# Output of a DFT surrogate

Within ML-r2SCAN meta-GGA, the (001) surface of Ta2Hf3 (space group I4/mmm) is found to have a work function φ of 3.50 eV.

AgCd2O(BO3) (space group P2_1/c, monoclinic) was studied in ML-r2SCAN meta-GGA, where its shear modulus G equals 26.5 GPa.

Within ML-r2SCAN meta-GGA, TiBeNb2V4B8 (space group P1, triclinic) is found to have a compression modulus of 267 GPa.

Within ML-r2SCAN+rVV10 with HSE06 band edges, Mn on In's site in AgIn3P2Se2 (space group P-4m2) (remark: further charges may be stable) is found to have a (0/+1) thermodynamic transition level above the valence band edge of 0.11 eV.